{"formula": "Ga₃Mg₄O₄₀Se₆V₉", "sg": "No. 70", "xc": "ML-r²SCAN+U", "bulk modulus B_0 [GPa]": 81}
{"formula": "AlB₄Ni", "sg": "No. 71", "xc": "ML-DFT-r2SCAN", "bulk modulus B_0 [GPa]": 218}
{"formula": "O₁₂Se₃W", "sg": "No. 2", "xc": "ML-r²SCAN+rVV10", "bulk modulus B_0 [GPa]": 30.2}
{"formula": "Sm2AlGe6", "sg": "P-31m", "xc": "ML-DFT-r2SCAN", "bulk modulus B_0 [GPa]": 74}
{"formula": "Ba6Ca4Zn2AuN3", "sg": "P4mm", "xc": "ML-DFT-r2SCAN", "bulk modulus B_0 [GPa]": 30.4}
{"formula": "InTi₂", "sg": "No. 194", "xc": "ML-DFT-PBEsol", "bulk modulus B_0 [GPa]": 117}
{"formula": "BBaF₁₁Mn₃", "sg": "No. 146", "xc": "ML-DFT-r2SCAN", "bulk modulus B_0 [GPa]": 43.8}
{"formula": "AlC₂GaMg", "sg": "No. 6", "xc": "ML-r²SCAN+rVV10", "bulk modulus B_0 [GPa]": 143}